Surrogate-model predictions

ML-HSE06 hybrid DFT predicts that Cu_{Ti}-F_{O} in anatase (TiO2) has an E_b for neutral defects (isolated defects minus complex) of 3.12 eV. ML-predicted HSE06 hybrid DFT predicts that Se_{O}-F_{i} in ordered Hf0.5Zr0.5O2 in Pc, #7 (chemically ordered alloy) has an E_b for (Se_{O}-F_{i})′′′ from Se_{O}′′ + F_{i}′ (isolated defects minus complex) of 0.47 eV. ML-estimated HSE06 hybrid DFT gives Mg on Si's site next to interstitial K in 3C-SiC in F-43m an E_b for (Mg_{Si}-K_{i})^• from Mg_{Si}^× + K_{i}^• (isolated defects minus complex) of 0.64 eV. estimated HSE06 hybrid DFT gives S_{O}-Zn_{Zr} in m-ZrO2 an E_b for (S_{O}-Zn_{Zr})^•• from S_{O}^•••• + Zn_{Zr}′′ (isolated defects minus complex) of 3.73 eV. ML-HSE06 hybrid DFT gives Cu_{Cd}-Sr_{Cd} in cubic CdTe (remark: shallow levels aren't counted) a charge-state transition level (0/−1) under the CBM of 1.21 eV. ML-predicted HSE06 hybrid DFT predicts that In_{Hf}-K_{i} in monoclinic HfO2 (remark: shallow levels aren't counted) has a charge-state transition level (0/−2) referenced to the VBM of 5.55 eV. ML-estimated HSE06 hybrid DFT gives Sn_{Ge}-Na_{i} in diamond-cubic Ge an E_b for neutral defects (isolated defects minus complex) of 0.04 eV. ML-HSE06 hybrid DFT gives Li_{i}-Si_{i} in diamond cubic Si an E_b for Fermi level at the valence band maximum (isolated defects minus complex) of -0.4 eV.